Estimates only: a machine-learned model predicted what each named method would give, and no value below is a calculation or measurement. Some random noise has been added.

For a system consisting of the GdSi2 (ThSi2 type)/Si(001) interface with one Cr atom in an interstitial position (remark: an idealized interface), the ML-estimated r2SCAN segregation energy per dopant atom is -1.4 eV.
For reference, the ML-estimated r2SCAN segregation energy (minimum dopant energy over interface sites minus its energy within the semiconductor) for an interstitial W atom at the junction of Yb3Ge5 and Ge(001) (remark: an idealized interface) is -3.10 eV.
This section concerns the Ag interstitial where Mo2C (ζ-Fe2N type) meets SiGe(001) (remark: an idealized interface), whose dopant segregation energy (positive if the dopant prefers the semiconductor interior to every interface site) in ML-estimated r2SCAN is -2.0 eV.
The ML-estimated HSE06 number for the neutral-pair binding energy of a complex of an extra Zr atom between lattice sites and the Cr_i defect at nearest-neighbour separation in zinc-blende AlAs is 1.2 eV.
